| formula | functional | remark | work of separation per unit area [J m⁻²] |
|---|---|---|---|
| Li<sub>2</sub>Te(111) on a Ca<sub>2</sub>Ge(001) substrate | ML-r²SCAN+rVV10 | this method failed a lab check | 0.73 |
| P21/c La2Si2O7(011) on P63/mmc GaSe(0001) | ML-r²SCAN+rVV10 | this method failed a lab check | 0.30 |
| CdSnAs<sub>2</sub>(101) on a NbO(100) substrate | ML-r²SCAN+rVV10 | this method failed a lab check | 2.36 |
| P4/nmm BiOBr(001) on R-3m Bi2Se3(0001) | ML-r²SCAN+rVV10 | this method failed a lab check | 0.24 |